Values estimated by a neural network for materials that may not exist.

## amorphous Si16Ge3Ga64Te17
ML-r2SCAN with HSE06's shift results
remark: a learned potential made the glass; this method failed a lab check
predicted Tauc gap: 0.75 eV

## a-Bi2O3–TeO2–BaO (26.6 mol% Bi2O3, 45.6 mol% TeO2, 27.8 mol% BaO)
ML-r2SCAN with HSE06's shift results
remark: a learned potential made the glass; this method failed a lab check
predicted Tauc gap: 3.48 eV